# ML estimates for possibly hypothetical materials (not first-principles results)

We ran ML-DFT (PBEsol) on a neutral $\mathrm{V_{In}}$ center in rhombohedral Ba$_{4}$In$_{5}$Si$_{3}$Pt$_{6}$Rh [R$\bar{3}$, rhombohedral] (In-rich) and found that its defect formation energy is 1.75 eV.